| crystal | symmetry | functional | estimated band gap [eV] |
|---|---|---|---|
| Cs2Li3Cl5 | C2/m | ML-r2SCAN+rVV10 | 5.99 |
| SrMnHf2S6 | C2/m, no. 12 | ML-DFT-r2SCAN | 1.44 |